Machine-learning estimates, not calculations

YSb(100) on a Bi2OS2(001) substrate; estimated r²SCAN+rVV10 (remark: this method failed a lab check: work of separation); interfacial work of separation: 0.65 J m-2
Cu(100) on a MoO3(100) substrate; estimated r²SCAN+rVV10 (remark: this method failed a lab check: work of separation); interfacial work of separation: 1.08 J m-2
In(110) on a ScSe(100) substrate; estimated r²SCAN+rVV10; interfacial work of separation: 0.89 J m-2
Rh2P(110) on a CuInS2(110) substrate; estimated r²SCAN+rVV10 (remark: this method failed a lab check: work of separation); interfacial work of separation: 1.79 J m-2
TiRe(100) on a Ti8C5(01-12) substrate; estimated r²SCAN+rVV10; interfacial work of separation: 6.41 J m-2
Re(0001)/NaTaO3(001) interface; estimated r²SCAN+rVV10 (remark: this method failed a lab check: a work of adhesion's change between two substrates); interfacial work of separation: 1.19 J m-2
Ir3Si4(100) on a TiO2(112) [I41/amd] substrate; estimated r²SCAN+rVV10 (remark: this method failed a lab check: work of separation); interfacial work of separation: 1.37 J m-2
I41/a BaMoO4(101) on R3m InSe(0001); estimated r²SCAN+rVV10; interfacial work of separation: 0.25 J m-2
Ni(100) on a CaMg2N2(0001) substrate; estimated r²SCAN+rVV10 (remark: this method failed a lab check: work of separation); interfacial work of separation: 1.47 J m-2
R-3m Bi(01-12) on Fm-3m Pd(110); estimated r²SCAN+rVV10; interfacial work of separation: 2.6 J m-2
TaTe4(110) on a Ca3SiO(100) substrate; estimated r²SCAN+rVV10 (remark: this method failed a lab check: work of separation); interfacial work of separation: 1.46 J m-2
Pm-3m Po(100) on I-42d CuInSe2(101); estimated r²SCAN+rVV10 (remark: this method failed a lab check: work of separation); interfacial work of separation: 0.47 J m-2